(010)-oriented Ga3Mn3Mg4 surface in Pmma; ML-r²SCAN; work function 3.85 eV
hafnium monofluoride in R-3m; ML-r2SCAN+D4; modulus of rigidity 31.0 GPa
PrNa2Zn2As3O12 in I41/acd; ML-HSE06 (remark: 4f levels left out); estimated Eg 4.65 eV
SiTeSe (2L); ML-r2SCAN+rVV10 (remark: this method failed a lab check); work of adhesion 0.254 J/m²
MnPtSr2O6 in C2/m; ML-PBEsol+U (remark: without LO-TO splitting); highest Γ-point phonon frequency 705 cm^-1
In2CrCaO6 in R3; ML-r²SCAN; E_f -2.17 eV per atom
Ti16AgPd2 in R3m; ML-r2SCAN, quasi-harmonic to first order; direction-averaged linear expansion coefficient αL(300 K) computed with the r2SCAN functional 8.6 10⁻⁶/K
TaLaBa2O6 in P21/c, zirconium substituting for lanthanum (Zr_La), in the growth that favours it most; ML-r2SCAN with HSE06 band edges (remark: further charges may be stable); E_form (EF at midgap) -1.17 eV
monolayer Bi2Se3 on Sb(01-12); ML-r2SCAN+rVV10; work of adhesion W_adh for rigid separation 0.34 J/m²
cubic Li2S(110)/rhombohedral CuAlO2(01-12) heterostructure; ML-r2SCAN+rVV10 with HSE06 band edges; valence band offset of the film with respect to the substrate -0.41 eV
HfSn on InGaP2(001); ML-r²SCAN; energy per unit interface area -0.01 J/m²
a-SiO2-Al2O3-ZrO2 (molar ratio 67:13.6:19.3); ML-r2SCAN+rVV10 (remark: a learned potential made the glass); formation energy -3.11 eV per atom
(100)-oriented HfRhTe4 surface in P2/m; ML-r2SCAN+rVV10; surface formation energy 0.22 J/m²
(010)-oriented Y2GeSi surface in Pmc21; ML-r²SCAN; work function 2.47 eV
V6OBr3Cl7 in P-1, (001) surface; ML-r2SCAN+rVV10; IP 4.98 eV
amorphous Ti27Te73; ML-r2SCAN+rVV10 (remark: a learned potential made the glass); E 27.2 GPa
HfO2 with a W3Si overlayer; ML-r²SCAN (remark: a learned potential made the glass); work of adhesion Wad for rigid separation 2.08 J/m²
face-centered cubic platinum, dilute limit of Al doping; ML-r²SCAN; solution energy E_sol (elemental solute reference) -2.96 eV
Al2O3 with a BeW overlayer; ML-r²SCAN (remark: a learned potential made the glass); work of adhesion Wad for rigid separation 2.52 J/m²
amorphous Fe51P19W17Co13; ML-r²SCAN (remark: a learned potential made the glass); density (d) 9.90 g/cm^3
amorphous Ga28Te64Se8; ML-r2SCAN+D3 (remark: a learned potential made the glass); estimated Eg (without band tails) 1.07 eV
BCo5Te in P4/mmm; ML-r²SCAN; modulus of rigidity 67 GPa
MgCa3S4 in P-43m; ML-r²SCAN; isotopically pure average lattice thermal conductivity at 300 K (r2SCAN, BTE) 8.7 W/m·K
Sc2BaGe3O10 in P21/m, chlorine substituting for oxygen (Cl_O); ML-DD-RSH-CAM (remark: further charges may be stable); acceptor level (-1/0) above Ev 5.68 eV